Crystal & Method & Remark & Static dielectric constant ε0 \\
\hline
glassy In18Te29Se53 & ML-r2SCAN meta-GGA & a learned potential made the glass & 24.4 \\
glassy Ta73Si24H3 (density 2.212 g/cm³) & ML-r2SCAN meta-GGA & a learned potential made the glass & 18.0 \\
glassy WO2.219N0.521 & ML-r2SCAN meta-GGA & a learned potential made the glass & 14.5 \\
amorphous Ge21W16P63 & ML-r2SCAN meta-GGA & a learned potential made the glass & 17.3 \\
glassy (SnO2)0.811(Al2O3)0.081(GeO2)0.108 & ML-r2SCAN meta-GGA & a learned potential made the glass & 13.5 \\
amorphous Si78Mg22 oxynitride with 26% N & ML-r2SCAN meta-GGA & a learned potential made the glass & 6.49 \\
melt-quenched amorphous WPSrOx (W:P:Sr = 50:27:23) & ML-r2SCAN meta-GGA & a learned potential made the glass & 8.5 \\
glassy (Y2O3)0.6(ZnO)0.4 & ML-r2SCAN meta-GGA & a learned potential made the glass & 17.7 \\
amorphous Pb38B32Si30 oxide & ML-r2SCAN meta-GGA & a learned potential made the glass & 10.3 \\
glassy (Ta2O5)0.527(MgO)0.26(ZrO2)0.214 & ML-r2SCAN meta-GGA & a learned potential made the glass & 18.5 \\
glassy (Ta2O5)0.483(La2O3)0.241(SiO2)0.276 & ML-r2SCAN meta-GGA & a learned potential made the glass & 17.0 \\
glassy (HfO2)0.436(SiO2)0.362(ZrO2)0.138(Ta2O5)0.064 & ML-r2SCAN meta-GGA & a learned potential made the glass & 12.1 \\
glassy (CaO)0.541(Al2O3)0.176(SiO2)0.282 & ML-r2SCAN meta-GGA & a learned potential made the glass & 9.4 \\
amorphous Ge14Ga4Te44Se38 & ML-r2SCAN meta-GGA & a learned potential made the glass & 18.2 \\
amorphous Fe90Ba10 oxide & ML-r2SCAN meta-GGA & a learned potential made the glass & 14.7 \\
amorphous In59Mg18As13Au10 oxide & ML-r2SCAN meta-GGA & a learned potential made the glass & 14.4 \\
glassy Ge13As61Te26 & ML-r2SCAN meta-GGA & a learned potential made the glass & 19.2 \\
glassy (ZnO)0.64(SiO2)0.36 & ML-r2SCAN meta-GGA & a learned potential made the glass & 8.8 \\
glassy (La2O3)0.703(Al2O3)0.099(SiO2)0.198 & ML-r2SCAN meta-GGA & a learned potential made the glass & 22.3 \\
glassy Ag17Ge19Sb11Te53 & ML-r2SCAN meta-GGA & a learned potential made the glass & 33.3 \\
glassy (HfO2)0.851(P2O5)0.086(K2O)0.063 & ML-r2SCAN meta-GGA & a learned potential made the glass & 13.8 \\
amorphous Al43Ta42Ti15 oxide & ML-r2SCAN meta-GGA & a learned potential made the glass & 14.4 \\
glassy Si0.84Nb0.16O0.753N0.884 & ML-r2SCAN meta-GGA & a learned potential made the glass & 8.7 \\
glassy Al17Si40Se43 & ML-r2SCAN meta-GGA & a learned potential made the glass & 9.6 \\